A fitted model's guesses for known or invented materials.

## MgNi<sub>7</sub>As<sub>2</sub> in No. 139, interchange of one As atom and one Mg atom, charge: 0
ML-r²SCAN+rVV10 results
close anti-site pair energy: 1.12 eV

## cadmium hafnate in No. 62, interchange of one Cd atom and one Hf atom, charge: 0
ML-r2SCAN results
close anti-site pair energy: 1.83 eV